These calculated values have been blurred a little, so none is exact

Formula  Symmetry  System  Functional  Remark  Result
crystalline InGaZnO4, with Ga and Zn ordered in rows  -  N on the O site next to a H atom at an interstitial site  approximate HSE06  N_O–H_i(+5) may not be converged; N_O(+4) may not be converged  energy lowering upon pairing, N_O(+4) + H_i(+1) → N_O–H_i(+5) -0.99 eV
HfO2  Pca21  Sc substituting for Hf immediately neighbouring N substituting for O  approximate HSE06  -  pair binding energy for a Fermi level at mid-gap -0.42 eV
Hf0.5Zr0.5O2 in hafnia's polar orthorhombic form, with Hf and Zr in alternate (001) planes  -  Ta at a site normally held by Hf adjacent to N on the O sublattice  approximate HSE06  some electrons of N_O–Ta_Hf(-5) may be the host's own; N_O–Ta_Hf(-5) may not be converged; some electrons of Ta_Hf(-4) may be the host's own  fixed-charge binding energy for N_O(-1) + Ta_Hf(-4) → N_O–Ta_Hf(-5) 0.19 eV
wurtzite GaN  P63mc  Sc_Ga-V_N pair  approximate HSE06  -  charge-conserving binding energy for Sc_Ga(0) + v_N(-1) → Sc_Ga–v_N(-1) 0.58 eV
zinc-blende GaAs  F-43m  missing gallium atom beside tellurium replacing an arsenic atom  approximate HSE06  v_Ga can rearrange into a lower defect  E_B (neutral) 1.91 eV
monoclinic ZrO2  -  one Y atom in place of a host Zr atom next to Al at a site normally held by Zr  approximate HSE06  the host may rearrange around Al_Zr–Y_Zr(0); the host may rearrange around Al_Zr(+1)  binding energy of the pair in charge state 0 1.69 eV
wurtzite ZnO  P63mc  nearest-neighbour configuration of the V_O defect and the Na-on-Zn substitution  approximate HSE06  a level of Na_Zn may be missing  binding energy associated with Na_Zn(-1) + v_O(0) → Na_Zn–v_O(-1) 0.28 eV
3C-SiC  F-43m  complex of an extra H atom between lattice sites and a single B atom replacing Si at nearest-neighbour separation  approximate HSE06  -  defect-pair binding energy for B_Si(-1) + H_i(+1) → B_Si–H_i(0) 2.43 eV
α-quartz SiO2  -  first-neighbour pair formed by an interstitial F atom and P on the Si sublattice  approximate HSE06  P_Si–F_i(0) is lower with its parts further apart; F_i can rearrange into a lower defect  Fermi-level-dependent binding energy at mid-gap 1.22 eV
silicon  -  Ga replacing a Si atom beside Ga in place of one Si atom  approximate HSE06  -  charge-conserving binding energy for Ga_Si(-1) + Ga_Si(-1) + 2 h⁺ → Ga_Si–Ga_Si(0) 0.73 eV
corundum (Al2O3)  -  nearest-neighbor pair of an O vacancy and a vacancy on the Al site  approximate HSE06  v_Al–v_O(+3) can rearrange into a lower defect; the host may rearrange around v_Al–v_O(+3); the host may rearrange around v_Al(+1); v_Al can rearrange into a lower defect  complex binding energy, v_Al(+1) + v_O(+2) → v_Al–v_O(+3) 1.61 eV
cubic GaSb  -  Be on Ga's site next to Be on Ga's site  approximate HSE06  -  stabilization energy of the pair in Be_Ga(-1) + Be_Ga(-1) → Be_Ga–Be_Ga(-2) -0.42 eV